Estimates from a network trained on simulations for real and hypothetical materials (not calculations).

Calculations on Hf3N5Ti [Cmcm, no. 63] with ML-r2SCAN yield a room-temperature resistivity of 65 μΩ cm.
With ML-HSE06, we obtain for BaCu2TiO4 [P3121] an estimated bandgap energy of 3.2 eV.